Learned estimates of DFT results for possibly hypothetical materials (not calculations)

When glassy Y$_{0.71}$Al$_{0.29}$O$_{1.5}$ is calculated with ML-r2SCAN with HSE06's shift (remark: a learned potential made the glass; this method failed a lab check), the estimated Tauc bandgap E$_{g}$ is 5.5 eV.

We ran ML-r2SCAN with HSE06's shift on glassy Sb$_{34}$Se$_{26}$Te$_{40}$ (remark: a learned potential made the glass; this method failed a lab check) and found that its estimated Tauc bandgap E$_{g}$ is 0.8 eV.

We ran ML-r2SCAN with HSE06's shift on amorphous Zr93Fe7 oxide (remark: a learned potential made the glass; this method failed a lab check) and found that its estimated Tauc bandgap E$_{g}$ is 4.7 eV.

We ran ML-r2SCAN with HSE06's shift on glassy La$_{0.73}$Al$_{0.27}$O$_{1.5}$ (remark: a learned potential made the glass; this method failed a lab check) and found that its estimated Tauc bandgap E$_{g}$ is 5.2 eV.

When glassy Si$_{0.52}$P$_{0.2}$Ti$_{0.16}$Nb$_{0.12}$O$_{2.16}$ is calculated with ML-r2SCAN with HSE06's shift (remark: a learned potential made the glass; this method failed a lab check), the estimated Tauc bandgap E$_{g}$ is 4.5 eV.

We ran ML-r2SCAN with HSE06's shift on glassy Ag$_{10}$Ga$_{19}$S$_{35}$Si$_{36}$ (remark: a learned potential made the glass; this method failed a lab check) and found that its estimated Tauc bandgap E$_{g}$ is 1.1 eV.

We ran ML-r2SCAN with HSE06's shift on amorphous S69Ni31 oxynitride with 16% N (remark: a learned potential made the glass; this method failed a lab check) and found that its estimated Tauc bandgap E$_{g}$ is 4.4 eV.

We ran ML-r2SCAN with HSE06's shift on amorphous Ni90Si10 oxide (remark: a learned potential made the glass; this method failed a lab check) and found that its estimated Tauc bandgap E$_{g}$ is 4.0 eV.